Approximate values: calculated results with some random noise added.

With the approximate DFT (r2SCAN) functional, the upper bound on the migration barrier (in all three dimensions) for iron hopping between interstitial positions in MoS₂ (P6₃/mmc, #194, bulk 2H, q=0, unpaired electrons: 2) (remark: By the program's test, r2SCAN's top is a crossing of two electronic states, and not a smooth saddle; In r2SCAN, at the highest saddle, 1.0 electrons are in levels that lie above the host's conduction edge or under 0.15 eV below it, so they may be the host's, and the defect may not hold this charge there) works out to about 4.02 eV.
With the approximate DFT (r2SCAN) functional, the lowest energy found relative to the nearest pair (charge +3, 5.08 Å apart) for Ga on In's site next to W on In's site in bixbyite In2O3 (Ia-3) works out to 0.40 eV.
For Mn in place of Al, Ga or In at the interface of In0.5Al0.5As on In0.5Ga0.5As(001) (1.44×10¹⁴ per cm²), approximate hybrid DFT (HSE06) gives the energy relative to the main interface site (in place of Ga, in the fourth atomic layer of In0.5Ga0.5As) as about 0.0 eV.
The approximate DFT (r2SCAN) functional places the energy relative to the main interface site (in place of As, in the second atomic layer of In0.5Al0.5As) for C replacing As at the interface between In₀.₅Al₀.₅As and the In₀.₅Ga₀.₅As(001) substrate (1.44×10¹⁴ per cm²) at about 0.03 eV.
Result for a-Ti₀.₃₃Si₀.₆₇/Si (contact sample 2, dopant: In_Si, plane 4, site 1, NN: 4 Si), approximate r²SCAN (VASP, relaxed, force limit: 0.01, spin orbit: False) level, shift of the electron barrier: 0.5 eV.
The approximate hybrid DFT (HSE06) value of the migration barrier (along [0 0 1]) for Pd migration by the interstitial mechanism in SiO2 (P3221, α-quartz, charge 0) is 0.0 eV.
For a system consisting of calcium hopping between interstitial positions in CdTe (F4̄3m, #216, zinc-blende, q=+2), the approximate hybrid DFT (HSE06) migration barrier (in all three dimensions) is 1.00 eV.
Density functional theory with approximate DFT (r2SCAN) puts the top of the highest hop in which the guest moves for Zr migration by the vacancy mechanism in GaAs (F-43m, zinc-blende, on Ga's site, paired with a vacancy of Ga, charge -2) at 0.08 eV.
The predicted binding energy (positive if they attract) (Ge_Al(-1) + Zr_Al(-1) → Ge_Al–Zr_Al(-2)) for the zirconium-germanium pair (Zr_Al–Ge_Al) in alpha-Al₂O₃, using approximate PBE0, is 1.53 eV.
Based on approximate DFT (r2SCAN), the top of the highest hop in which the guest moves for diffusion of germanium-site antimony via germanium vacancies in Ge (Fd3̄m, #227, diamond-cubic, q=-2, unpaired electrons: 1) (remark: At the lowest form or the saddle a carrier is only weakly bound, and spreads over much of the supercell; The program warned of excitonic_instability at the lowest form or on the highest hop, so an electronic state may not be the lowest) is estimated at about 0.48 eV.
For S in place of Ge or Si at the interface of Si0.5Ge0.5 on Si(001) (0.84×10¹⁴ per cm²) (remark: the alloy is an ordered stand-in), the segregation energy (from the interior of Si0.5Ge0.5) expected from approximate DFT (r2SCAN) is 0.00 eV.
This section concerns Na_i at the Ge/Si(110) heterointerface (1.59×10¹⁴ per cm²), whose partition energy (inside Ge less inside Si) in approximate hybrid DFT (HSE06) is -0.43 eV.
Applied to Ni in Ag at 800 K, approximate DFT (r2SCAN) gives the segregation energy at the deepest site as about -0.49 eV.
